These calculated values have been blurred a little, so none is exact.

For the segregation energy (from the interior of Si) for substitutional P on Ge or Si sites at the Si₀.₅Ge₀.₅/Si(110) interface (0.6 x 10^14 cm^-2) (remark: the alloy is an ordered stand-in), the approximate DFT (r2SCAN) value is about 0.03 eV.
The entry for Al in place of Ge or Si at the interface of Ge on Si(111) (1.95×10¹⁴ per cm²) records the approximate DFT (r2SCAN) segregation energy (from the interior of Si) as about -0.5 eV.
The short answer is that the approximate hybrid DFT (HSE06) migration barrier (in all three dimensions) for migration of the nitrogen interstitial in zinc-blende gallium phosphide (charge state -1) is 2.14 eV.
The approximate r²SCAN (Ansatz, on a learned potential's structure, mesh ang: 32) data give the segregation energy per defect for the Mo Σ9(114) grain boundary with a vacancy at the tight site as about -3.24 eV.
For a SiO₂(01-11) [P3₂21]/Bi₁₂GeO₂₀(100) [I23] stack, we find the approximate r²SCAN+rVV10 with HSE06 band edges valence offset (film less substrate) to be about -0.86 eV.
With approximate DFT (r2SCAN), the lowest energy found relative to the nearest pair (charge 0, 4.7 Å apart) for the Se(As)-Mg(Ga) complex in cubic gallium arsenide is 0.4 eV.
Approximate hybrid DFT (HSE06) | O on C's site next to interstitial F in 4H-SiC (P63mc) | binding energy (positive if they attract) (between neutral defects) | about 4.66 eV
Note that the approximate DFT (r2SCAN) transition level above valence band (-1/-2) for the Nb(Hf)-N(O) complex in monoclinic hafnia is 3.92 eV.
Approximate HSE06 (Ansatz, unrelaxed) predicts the segregation energy from the bulk for Al for Ge in plane 3 (site 4, with 1 Ti, 1 Ge and 3 Si as neighbours) at a contact of amorphous Ti0.33(Si,Ge)0.67 on Si0.5Ge0.5, sample 4 to be -0.50 eV.
Note on the Si(Hf)-Ga(Hf) complex in ordered Hf₀.₅Zr₀.₅O₂ (Pc, #7, long-range-ordered alloy): transition level above valence band (0/-1) with approximate PBE0 is about 1.7 eV.
Our approximate r²SCAN+rVV10 with HSE06 band edges estimate of the conduction offset (film less substrate) for a BaWO₄(101) [I4₁/a]/TiO₂(101) [I4₁/amd] stack is about 2.0 eV.
